formula	symmetry	case	method	remark	result
indium arsenide/SiGe (90.625% Ge) heterojunction, (001) orientation, at the in-plane lattice constant of Si₀.₇₁₈₇₅Ge₀.₁₈₇₅Sn₀.₀₉₃₇₅	-	-	ML-HSE06 + spin-orbit coupling	this method failed a lab check	valence band discontinuity ΔE_v (positive if higher in the first layer) -0.12 eV
Ti2SiSSe2	P-4m2	(101) surface	ML-RPBE	-	DFT (RPBE) adsorption energy for O* -0.95 eV
hexagonal Sr₃Ca₃Ga₄Si₃Ge₃O₂₄	P6₃/m, #176	-	ML-r²SCAN	-	electron effective mass m* 0.43 mₑ
LaMnInSe3	Pnma	-	ML-r2SCAN+rVV10	-	hole eff. mass 1.25 mₑ
triclinic Hf₃As₂Au₃O₁₃	P1̄, #2	-	ML-r²SCAN	-	bulk elastic modulus 119 GPa
orthorhombic CaMgGe	Pnma, #62	one magnesium and one calcium atom with their lattice sites swapped, charge: 0	ML-r²SCAN	-	formation energy of a pair of neighbouring anti-site defects 1.37 eV
orthorhombic TiNb	Pbca, #61	(001) face	ML-r²SCAN	-	surface formation energy 2.10 J m-2
amorphous 89BaO·11ZnO	-	-	ML-r2SCAN+rVV10	a learned potential made the glass	elastic modulus 38.0 GPa
cubic SrTm₅MgIn₉S₂₀	Fm3̄m, #225	-	ML-PBEsol + spin-orbit coupling	-	intrinsic resistivity at 300 K 80 micro-ohm cm
triclinic Ra₄Zr₃VAs₈O₃₂	P1̄, #2	-	ML-r2SCAN+U	-	predicted bandgap energy 1.80 eV
trigonal Cd₃P₆O₆N₈	P3̄, #147	-	ML-r²SCAN	without LO-TO splitting	highest optical phonon frequency at Γ 1282 cm-1
trigonal Ba₅Sr₅Ga₄Bi₂	P3̄1m, #162	-	ML-r²SCAN	-	predicted bandgap energy 0.00 eV